Estimates, from a fitted model

# ML-estimated average atomic volume [Å^3]; ML-estimated Debye temperature Θ_D [K]; ML-estimated Young's modulus [gigapascals]; ML-estimated bulk modulus [gigapascals]
Pd₇Sb₃ (space group #2), 16.8, 212, 87, 138
O₁₂S₃Yb₂, 14.2, 327, 66, 41.1
K2Lu2Mn3CO11, 12.3, 386, 111, 100
Ba₃Li₀.₁Na₀.₉IrO₆ (space group #167), 16.0, 291, 97, 85
AsTe₀.₅S₀.₅, 25, 182, 32.7, 27.8
AgGa₅S₈, 21, 287, 61, 48.5
Er₃O₁₂Sm₅, 15.1, 383, 168, 146
BiI₀.₄₁Br₀.₅₉O, 22, 159, 54, 41.5
KLi2BiF6, 13.2, 321, 60, 42.2
Ca₃GeI₂O₄, 21, 271, 58, 47.2
NaRb₀.₁₅Cu₀.₈₅Se, 21, 242, 48.4, 37.5
Ho₂NiO₁₀Sm₄, 13.3, 403, 190, 156
Ga₇Ta₆, 16.2, 334, 230, 179
Fe₄In₂Y, 16.8, 306, 128, 97
CuGeS₇Y₃, 20, 324, 90, 72
FeC₄F₄O₃H₃, 12.0, 269, 21.4, 14.9